crystal  space group  system  theory  remark  transition level above valence band (+1/0) [eV]
BaP8  P-1  Si on P's site  ML-DD-RSH-CAM  further charges may be stable  0.31
CsK3Cd2Pb2  Pm  interstitial H  ML-hybrid DFT (HSE06)  further charges may be stable  0.32
Ca6SeTe5  #12  V_Se center  ML-hybrid DFT (HSE06)  further charges may be stable  1.97
Lu2Cu2O2SeS  #143  Cu_Se center  ML-hybrid DFT (HSE06)  further charges may be stable  1.17
Sr2(NO3)(OH)3  P-62m  interstitial Mg  ML-r2SCAN with HSE06 band edges  further charges may be stable  2.95
TaRuAs  F-43m  S on As's site  ML-DD-RSH-CAM  further charges may be stable  1.25
La8Ta7PO32  P1  Rh on La's site  ML-hybrid DFT (HSE06)  further charges may be stable  1.10
rhodium(III) oxide(II)  -  Br_O center  ML-hybrid DFT (HSE06)  further charges may be stable  2.27